Compound	Theory	Remark	Unrelaxed work of separation [J/m²]
largely disordered Cd on top of amorphous ZrO<sub>2</sub>, with 2 O/nm² at the interface	ML-r2SCAN	a learned potential made the glass	2.2
Ti<sub>3</sub>Be on top of amorphous HfSiO<sub>4</sub>	ML-r2SCAN	a learned potential made the glass	3.2
YRe on top of amorphous SiO<sub>2</sub>	ML-r2SCAN	a learned potential made the glass	2.5
crystalline Nb3WC4 on amorphous ZrO2	ML-r2SCAN	a learned potential made the glass	1.7
AgFe on top of amorphous SiO<sub>2</sub>	ML-r2SCAN	a learned potential made the glass	0.2
crystalline OsRh on top of amorphous SiO<sub>2</sub>	ML-r2SCAN	a learned potential made the glass	0.6
crystalline V<sub>3</sub>Zr on top of amorphous ZrO<sub>2</sub>	ML-r2SCAN	a learned potential made the glass	4.3
ZnW on top of amorphous SiO<sub>2</sub>	ML-r2SCAN	a learned potential made the glass	0.4